# Approximate values from a learned model for known or invented materials

[ML-DFT (r2SCAN)] amorphous Zn0.6Lu0.4O1.2 (remark: a learned potential made the glass): static relative permittivity = 14
[ML-r2SCAN+rVV10 with HSE06 band edges] interface between Sn (100) and LaGaO3 (010) (orthorhombic perovskite type): barrier height Φ_Bn = 2.5 eV
[ML-r2SCAN+U and HSE06] monoclinic Ba2O8Pt3 in No. 12: static k value = 10
[ML-r2SCAN with HSE06 band edges] BP (001) contacted by ScCu2Ga (remark: this method failed a lab check): barrier height Φ_Bn = 0.8 eV
[ML-r2SCAN+rVV10 with HSE06 band edges] cubic LaH2 (111) on trigonal CaZn2P2 (0001) (remark: this method failed a lab check): barrier height Φ_Bn = 0.5 eV
[ML-r2SCAN+rVV10] Mg (0001)/single-layer BiOI contact: unrelaxed work of separation W_sep = 0.3 J/m2
[ML-r2SCAN+rVV10 with HSE06 band edges] tetragonal Ti2N (110) on tetragonal AgAlTe2 (101) (remark: this method failed a lab check): barrier height Φ_Bn = 0.8 eV
[ML-DFT (r2SCAN)] rhombohedral InO6Rh3 in No. 148: predicted bandgap energy = 1.1 eV